Every entry in this file is a machine-learned estimate of what the listed functional would return, not a calculated or measured result. Some random noise has been added.

The table lists the estimated r²SCAN segregation energy (final minus initial energy as the dopant leaves the semiconductor interior for the best interface site) for a single copper interstitial where a-SiO$_{1.22}$N$_{0.52}$ meets Si(001) (remark: an idealized interface; a learned potential made the glass) as -1.0 eV.
The interface segregation energy (lowest-energy interface site minus semiconductor bulk site) obtained with estimated r²SCAN for one hafnium atom in an interstitial position placed at the ZrVSi-on-Ge(110) interface (remark: an idealized interface) is -3.61 eV.
System: lithium at an interstitial site at the buried interface of Hf$_3$Si$_2$ (U3Si2 type)-covered Si(001) (remark: an idealized interface); functional: estimated r²SCAN; solute segregation energy (energy with the dopant at its preferred interface site less that with it in the semiconductor): -0.4 eV.
Estimated r²SCAN predicts the minimum segregation energy (interface minus semiconductor interior, at the most favourable site) for a substitutional gallium atom at the ZrMo$_2$/Si(001) interface (remark: an idealized interface) to be -1.0 eV.
Going by estimated r²SCAN, the segregation energy (final minus initial energy as the dopant leaves the semiconductor interior for the best interface site) for an interstitial copper atom at the junction of Sr and Si(001) (remark: an idealized interface) should be about -1.5 eV.
Q: What is the estimated r²SCAN segregation energy (dopant energy at the best interface site minus that inside the semiconductor) for a single cobalt interstitial placed at the ScSi-on-Ge(001) interface (remark: an idealized interface)? A: -2.2 eV.
Next is the aluminum-on-Si substitution at the boundary between SiGe(001) and a film of Cr$_3$Ge (A15) (remark: an idealized interface), where estimated r²SCAN puts the interface segregation energy at -1.3 eV.
Note on an extra zirconium atom between lattice sites at an interface site in the Zr$_2$Ag (relaxed from COD 1509570)/Si(001) stack (remark: an idealized interface): bulk-to-interface transfer energy (dopant energy at the best interface site minus that in the semiconductor) with estimated r²SCAN is about -2.2 eV.
Note that the estimated r²SCAN solute segregation energy (energy with the dopant at its preferred interface site less that with it in the semiconductor) for the Sc_i defect at an interface site in the VSi$_2$/Si(110) stack (remark: an idealized interface) is -2.36 eV.
